Note: every value here is a machine-learned estimate of the named method's result; none was calculated or measured. Some random noise has been added.

Checked the ML-predicted r2SCAN dopant segregation energy (positive if the dopant prefers the semiconductor interior to every interface site) for one Fe atom in an interstitial position where ErSi meets Si(110) (remark: an idealized interface) and got -1.9 eV.
The ML-predicted HSE06 number for the binding energy (neutral pair relative to its separate neutral parts, positive if bound) of the first-neighbour pair formed by substitutional O on the Si site and Bi on the Si sublattice in SiGe (F-43m) is about 0.33 eV.
Result for 4H-SiC with an interstitial Ni atom sitting right next to the S interstitial, ML-predicted HSE06 level, pair stabilization energy (energy saved by combining two neutral defects into a neutral complex): 2.0 eV.
Our ML-predicted HSE06 estimate of the complex binding energy (sum of the two neutral formation energies minus that of the neutral pair) for the Cr_Ga substitutional defect in the first coordination shell of one Cl atom in place of a host N atom in wurtzite GaN is about 0.9 eV.
ML-predicted HSE06 puts the pair binding energy for substitutional C as a nearest neighbour of substitutional Pt on the Ge site in Ge (remark: all defects neutral) at about -0.3 eV.
What does ML-predicted HSE06 give for the attachment energy (one extra neutral interstitial joining a neutral cluster, positive if bound) of the Mn_i defect bound to the vacancy-centred Sn4V cluster in Si? 1.8 eV.
Our ML-predicted HSE06 estimate of the interstitial trapping energy for the complex formed when S at an interstitial site joins a single Sb3V defect in Ge (Fd-3m) (remark: all defects neutral) is 1.6 eV.
For reference, the ML-predicted r2SCAN segregation energy (final minus initial energy as the dopant leaves the semiconductor interior for the best interface site) for one Mn atom in an interstitial position at the interface of Zr2Si on SiGe(110) (remark: an idealized interface) is -2.2 eV.
Within ML-predicted HSE06, the pairwise binding energy for the first-neighbour pair formed by interstitial S and one Ta atom in place of a host Si atom in SiGe (F-43m) (remark: all defects neutral) comes to about 2.2 eV.
We report the ML-predicted HSE06 complex binding energy (sum of the two neutral formation energies minus that of the neutral pair) for the nearest-neighbour configuration of Fe substituting for La and interstitial Pd in hexagonal La2O3 as 1.9 eV.
The entry for MoSi-ended A15-type Mo3Si(001) covered first with N at 7.4 atoms per nm² and then with Sn(100) (remark: this method has passed no lab check, and failed one on pairs that react) records the ML-predicted r2SCAN+rVV10 separation energy per unit area (after relaxation, impurity kept on the side that minimizes the energy) as 0.8 J/m2.
Method: ML-predicted HSE06; property: pair stabilization energy (energy saved by combining two neutral defects into a neutral complex); structure: the Cr_i defect and Pt on a host lattice site side by side in silicon; value: 1.74 eV.
The ML-predicted r2SCAN data give the bulk-to-interface transfer energy (dopant energy at the best interface site minus that in the semiconductor) for F at an interstitial site where NbGe2 meets Ge(110) (remark: an idealized interface) as -1.2 eV.
The short answer is that the ML-predicted r2SCAN minimum segregation energy (interface minus semiconductor interior, at the most favourable site) for one Ni atom in an interstitial position at the interface of Si(001) with an overlayer of Hf (remark: an idealized interface) is -1.98 eV.
In the ML-predicted HSE06 description of SiGe with one Mn atom in place of a host Ge atom sitting right next to the Co interstitial (remark: all defects neutral), the defect-pair binding energy is about 1.7 eV.
Density functional theory with ML-predicted HSE06 puts the pair binding strength (energy by which the neutral pair lies below its separate neutral constituents) for the first-neighbour pair formed by the B_i defect and one Al atom in an interstitial position in Ge (Fd-3m) at 2.2 eV.
For a film of TiN(001) on Nb2O5(111) (B-type pentoxide structure) with B at an areal density of 12.9 nm^-2 at the interface (remark: this method failed a lab check: a work of adhesion's change between two substrates), the relaxed film-substrate work of separation at the ML-predicted r2SCAN+rVV10 level of theory is about 1.2 J/m2.
